formula, space group, theory, result
Ga16SiO, "P4/nmm, no. 129", ML-r2SCAN, plasma frequency 6.5 eV
MoTiTe2, "P-3m1, no. 164", ML-r2SCAN, plasma frequency 2.3 eV
RhCa2Sb3, "Cm, no. 8", ML-r2SCAN, plasma frequency 3.0 eV
Ni2AlCo, I4/mmm, ML-r2SCAN, plasma frequency 5.6 eV
Ti6NbPt5, P2/m, ML-r2SCAN, plasma frequency 3.4 eV
NbMnB4, Immm, ML-r2SCAN, plasma frequency 4.2 eV
Pt11Ag5Zn2Sc8, "P2/m, no. 10", ML-r2SCAN, plasma frequency 3.8 eV
BAg4, "C2/m, no. 12", ML-r2SCAN, plasma frequency 5.8 eV
Y7BaSi8Ge8, "P2/m, no. 10", ML-r2SCAN, plasma frequency 3.0 eV
Cu2RhV, "Fm-3m, no. 225", ML-r2SCAN, plasma frequency 3.2 eV
GaNi14V, "P4/mmm, no. 123", ML-r2SCAN, plasma frequency 3.2 eV
BaCa3La4Sn24, Pm, ML-r²SCAN+rVV10, plasma frequency 3.3 eV
Fe3HfSr2Si4, "P-4m2, no. 115", ML-r2SCAN, plasma frequency 1.5 eV
V5Mn6Ga, Immm, ML-r2SCAN, plasma frequency 3.5 eV
GaGe2, "Pnma, no. 62", ML-r2SCAN, plasma frequency 3.7 eV
V6Ti5Sc2As7, "Cmcm, no. 63", ML-r2SCAN, plasma frequency 2.0 eV
Sr3Si2Ge7Pd, "I-4, no. 82", ML-r2SCAN, plasma energy in r2SCAN 2.7 eV
La3Ce9Sn4HC3, "Cm, no. 8", ML-r2SCAN, plasma frequency 1.0 eV
Ga2Cu6Mg3, "C2/m, no. 12", ML-r2SCAN, plasma frequency 5.8 eV
Sr2CuSi3AsRh3, "P31m, no. 157", ML-r2SCAN, plasma frequency 4.3 eV
Pb8Ni10Ga12Nb5Sc5, "Amm2, no. 38", ML-r2SCAN, plasma frequency 1.9 eV
Ba2Ni3Ge4TePd5, "I4/m, no. 87", ML-r2SCAN, plasma frequency 3.3 eV
TlHg4Pd3Na, "P6/mmm, no. 191", ML-r2SCAN, plasma frequency 5.0 eV
Mg8Ge, I4/mmm, ML-r2SCAN, plasma frequency 6.2 eV
AlRhPt2, "P4/mmm, no. 123", ML-r2SCAN, plasma frequency 5.8 eV
Bi2MgCe3La3S5, "R-3m, no. 166", ML-r2SCAN, plasma frequency 1.9 eV
ZnPtHf2, "Amm2, no. 38", ML-r2SCAN, plasma frequency 3.9 eV
CaTa6AgAs5Au2, Pc, ML-r2SCAN, plasma frequency 2.2 eV
TmCa2Cs2Sb2As2, "R-3m, no. 166", ML-r²SCAN+rVV10, plasma frequency 2.1 eV
Lu7Te, "Cmcm, no. 63", ML-r2SCAN, plasma frequency 2.0 eV
Ca2Cu3GeAl4, "I-42m, no. 121", ML-r2SCAN, plasma frequency 5.4 eV
Sc3PdCu8, R-3m, ML-r2SCAN, plasma frequency 4.1 eV